Values estimated by a neural network for known or invented materials

ZnO (000-1) covered by ScSb was studied in ML-r2SCAN with HSE06 band edges (remark: this method failed a lab check), where its φBn equals 0.1 eV.
OPdTi6 (P4/mmm) was studied in ML-r2SCAN meta-GGA, where its B0 equals 152 GPa.
A neutral S vacancy in Cu2MgSnS4 (Pmn21) (S-rich) was studied in ML-r2SCAN+rVV10, where its energy of formation equals 2.0 eV.
a Sr2B2O5 (101) (P21/c)/Al2O3 (01-12) (R-3c) stack was studied in ML-r2SCAN+rVV10 with HSE06 band edges, where its Ev(Sr2B2O5) - Ev(Al2O3) equals 0.0 eV.
Within ML-r2SCAN meta-GGA, monoclinic Mg2SbSe (Pm, no. 6) is found to have an unscreened plasma frequency of 3.0 eV.
Within ML-r2SCAN meta-GGA, rhombohedral Ca2CuAu3In4 (R-3m, no. 166) is found to have a predicted bandgap of 0.0 eV.
P2O3 (P21) was studied in ML-r2SCAN meta-GGA, where its ε_elec from r2SCAN equals 3.3.
Within an ML model of a dielectric-dependent hybrid+SOC, a Ba0.5Pb0.5Hf0.25Ge0.75O3/BiScO3 heterostructure (substrate: KNbO3(001)) (remark: this method failed a lab check) is found to have an Ev(Ba0.5Pb0.5Hf0.25Ge0.75O3) - Ev(BiScO3) of -0.5 eV.
amorphous P44Se50Te6 was studied in ML-r2SCAN+rVV10 (remark: a learned potential made the glass), where its Young's modulus equals 16 GPa.
Within ML-r2SCAN+rVV10, orthorhombic CaLaNaSe2S (Cmcm, no. 63) is found to have a valence-band hole effective mass of 1.4 m0.
Within ML-r2SCAN+rVV10 with HSE06 band edges, Ia-3 Sc2O3(110) on Fm-3m K2SnCl6(110), fit 2 is found to have an Ev(Sc2O3) - Ev(K2SnCl6) of 1.6 eV.
The (10-1) surface of AcCl3 (P21/m) was studied in ML-r2SCAN+rVV10, where its ionization energy equals 7.9 eV.
cubic MnHf4S8 (F-43m, no. 216) was studied in ML-HSE06 hybrid DFT, where its predicted bandgap equals 0.0 eV.
orthorhombic La2In3Ir3Ru (001) (Fmm2, no. 42) was studied in ML-r2SCAN meta-GGA, where its vacuum work function equals 3.5 eV.
Within ML-r2SCAN with HSE06's shift, amorphous Al52Si25Sc23 oxynitride with 50% N (remark: a learned potential made the glass; this method failed a lab check) is found to have a predicted E_Tauc of 4.3 eV.
Within ML-r2SCAN meta-GGA, tetragonal ThMgPN (P4/nmm, no. 129) (remark: without LO-TO splitting) is found to have a maximum zone-center phonon frequency (no LO-TO splitting) of 564 cm-1.
Ge (110) covered by YTe was studied in ML-r2SCAN with HSE06 band edges (remark: this method failed a lab check), where its φBn equals 0.6 eV.
Within ML-r2SCAN+rVV10, the (0001) surface of Y6MoO12 (R-3) is found to have an ionization energy of 6.2 eV.
Within ML-HSE06 hybrid DFT, tetragonal Be2ThB2O7 (P-4, no. 81) is found to have a predicted bandgap of 6.7 eV.
amorphous Si0.24O0.08H0.68 (ρ = 2.719 g/cm³) was studied in ML-r2SCAN+rVV10 (remark: a learned potential made the glass), where its formation energy equals -0.2 eV/atom.
tetragonal K2HfBr2Cl4 (I4/mmm, no. 139) was studied in ML-r2SCAN+rVV10, where its effective mass of electrons equals 1.9 m0.
Within an ML model of the study of a defect (r2SCAN, against HSE06's band edges), interstitial La in CaMgTi2O6 (R3) (remark: further charges may be stable) is found to have a defect formation energy at mid-gap under the most favorable growth conditions of 1.6 eV.
Within ML-r2SCAN+rVV10 with HSE06 band edges, the Tl (0001)–InSe monolayer interface (remark: this method failed a lab check) is found to have a φBn of 0.0 eV.
triclinic lanthanum sulfide (P-1, no. 2) was studied in ML-r2SCAN meta-GGA, where its clamped-ion dielectric permittivity ε(∞) equals 6.0.
Within ML-r2SCAN+rVV10, triclinic CuC6H2O4Bi2·2H2O (P-1, no. 2) is found to have a ΔEf of -0.6 eV/atom.
monolayer ZrS3 on ZrSiS was studied in ML-r2SCAN+rVV10 with HSE06 band edges (remark: this method failed a lab check), where its φBn equals 0.2 eV.
BaNb3S6 (P-62m) was studied in ML-r2SCAN+rVV10 (remark: without LO-TO splitting), where its maximum zone-center phonon frequency (no LO-TO splitting) equals 400 cm-1.
rhombohedral Ca2GeB2O7 (R-3m, no. 166) was studied in ML-HSE06 hybrid DFT, where its predicted bandgap equals 6.0 eV.
Within ML-r2SCAN with hybrid band edges, 4H-SiC covered by amorphous Al0.6Sr0.4O1.3 (remark: a learned potential made the glass; this method failed a lab check) is found to have a conduction band offset (Al0.6Sr0.4O1.3 relative to 4H-SiC) of 0.7 eV.
a BeSe (110) (F-43m)/MgSiN2 (100) (Pna21) stack was studied in ML-r2SCAN+rVV10 (remark: this method failed a lab check), where its work of interfacial separation equals 1.2 J/m2.
Within ML-HSE06 hybrid DFT, rhombohedral lithium orthoborate (R-3c, no. 167) is found to have a predicted bandgap of 6.9 eV.
monoclinic Sr3Mg4Zn2N6 (C2/m, no. 12) was studied in ML-HSE06 hybrid DFT, where its clamped-ion dielectric permittivity ε(∞) equals 5.4.